Q: What does ML-r2SCAN meta-GGA give for Sr2Mg3In (space group R-3m)?
A: The reflectance (650 nm) is 73.9 %.

Q: What does ML-r2SCAN meta-GGA give for Y3GaS6 (space group Cmc21)?
A: The Debye temperature of the mean phonon frequency is 395 K.

Q: What does ML-r2SCAN+rVV10 give for Ag3InTiTe4 (space group P21/c)?
A: The hole density of states mass is 1.90 m_e.

Task: estimate the ML-r2SCAN meta-GGA result for Ti3SnN2 (space group P63/mmc).
Answer: resistivity times mean free path along worst axis 19.8 ×10⁻¹⁶ Ω m²